Machine-learning estimates, not calculations

| crystal | functional | remark | work of separation [J/m²] |
|---|---|---|---|
| SrGa4(101)/Ge2Sb2Te5(0001) | ML-estimated r2SCAN+rVV10 | this method failed a lab check: work of separation | 0.82 |
| Fm-3m ScSb(100) on P-62m TaN(11-20) | ML-estimated r2SCAN+rVV10 | - | 1.25 |
| Ta(100)/La2BiO2(103) | ML-estimated r2SCAN+rVV10 | - | 2.25 |
| CuGaS2(103)/MgCl2(0001) | ML-estimated r2SCAN+rVV10 | - | 0.16 |